Values estimated by a neural network for known or invented materials:

| crystal | space group | functional | predicted band gap [eV] |
|---|---|---|---|
| CrAu3Te4 | C2/m | ML-DFT-HSE06 | 0.00 |
| lanthanum yttrium gallium oxide (LaY2GaO6) | Ibca, orthorhombic | ML-DFT-HSE06 | 4.56 |
| Cd9O8(OH)F | C2, monoclinic | ML-HSE06+D3 | 1.27 |
| KClO3 | R3 | ML-DFT-HSE06 | 6.86 |